IrO$_2$(110)/1L-SnO contact; ML-r2SCAN+rVV10 with HSE06 band edges (remark: this method failed a lab check); n-type Schottky barrier 2.24 eV
NbRu(111)/CuSbS$_2$(001) interface; ML-r2SCAN+rVV10 with HSE06 band edges (remark: this method failed a lab check); n-type Schottky barrier 0.67 eV